Source of all values: a machine-learned model estimating the named method's output, not calculations or measurements. Some random noise has been added.

System: an interstitial Pt atom at the interface that SiGe (110) forms with ScGa (remark: an idealized interface); functional: ML-DFT (r2SCAN); energy of segregation (dopant at the optimal interface site minus dopant in the semiconductor): about -2.3 eV.
The table lists the ML-DFT (r2SCAN) interface segregation energy (referenced to the dopant inside the semiconductor, negative if the best interface site attracts it) for an interstitial Au atom at the interface that Si (001) forms with Ti (remark: an idealized interface) as about -2.6 eV.
For a system consisting of one Mo atom in an interstitial position at the plane of contact between ScGe and Si (110) (remark: an idealized interface), the ML-DFT (r2SCAN) segregation energy per dopant atom is -2.16 eV.
For an extra Pt atom between lattice sites placed at the Gd5Si3-on-Ge (111) interface (remark: an idealized interface), the segregation energy per atom (most stable interface position minus a position inside the semiconductor) at the ML-DFT (r2SCAN) level of theory is -3.4 eV.
Our ML-DFT (r2SCAN) estimate of the segregation energy (dopant energy at the best interface site minus that inside the semiconductor) for an interface between TaNi2 and Ge (111) containing the Ti interstitial (remark: an idealized interface) is -2.7 eV.
When N on a host lattice site at the buried interface of Mo3Ge-covered Si (111) (remark: an idealized interface) is treated with ML-DFT (r2SCAN), the segregation energy (dopant energy at the best interface site minus that inside the semiconductor) is -2.2 eV.
In the case of Ag3Sn on Si (001) with the Cr interstitial at the interface (remark: an idealized interface), the interface segregation energy (lowest-energy interface site minus semiconductor bulk site) from ML-DFT (r2SCAN) is -1.22 eV.
The value we adopt for the ML-DFT (r2SCAN) best-site segregation energy of substitutional B at the junction of Pt2Si (ThH2 type) and SiGe (110) (remark: an idealized interface) is about 0.3 eV.
For a single C atom replacing Si at the interface that SiGe3 (001) forms with a-ZrO1.71N0.19 (remark: an idealized interface; a learned potential made the glass), the ML-DFT (r2SCAN) segregation energy (best interface site versus semiconductor bulk, negative values favour pile-up) is -0.9 eV.
[ML-DFT (r2SCAN)] The minimum segregation energy (interface minus semiconductor interior, at the most favourable site) for Sn substituting for Si at the boundary between Si (001) and a film of Sc (remark: an idealized interface) is -0.9 eV.
Next is one N atom in an interstitial position at the interface of SiGe (110) with an overlayer of SrSi (remark: an idealized interface), where ML-DFT (r2SCAN) puts the energy of segregation (dopant at the optimal interface site minus dopant in the semiconductor) at -2.2 eV.
